# ML estimates for possibly hypothetical materials

Task: estimate the ML-r2SCAN+rVV10 result for orthorhombic Ge₂As₃P₂Au₆Se (space group No. 47).
Answer: Debye temperature 201 K

Q: What does ML-r2SCAN give for monoclinic Ba₇Mn₂B₂Mo₂O₁₈ (space group No. 6)?
A: The Debye temperature is 367 K.

Q: What does ML-r2SCAN give for orthorhombic bismuth copper platinum sulfide BiCuPtS₂ (space group No. 36)?
A: The Debye temperature is 237 K.

Q: What does ML-r2SCAN give for monoclinic CaSb₂O₆ (space group No. 15)?
A: The Debye temperature is 453 K.

Q: What does ML-r2SCAN give for Ca4Sb2Pd12CN (space group P-43m)?
A: The Debye temperature is 255 K.

Task: estimate the ML-r2SCAN result for monoclinic CdW₂O₄(AsO₄)₂ (space group No. 14).
Answer: Debye temperature 340 K

Task: estimate the ML-r2SCAN result for V2Pt3Ga8 (space group I-43d).
Answer: Debye temperature 301 K

Task: estimate the ML-r2SCAN+U+rVV10 result for Cs11VCo6Br32 (space group P63/mmc).
Answer: Debye temperature 139 K